Estimated by a model fitted to DFT

1. P4/mmm CuAu(001)/Pm-3m TlBr(100) junction: surrogate r2SCAN+rVV10 (remark: this method failed a lab check: work of separation) work of separation W_sep 0.67 J/m²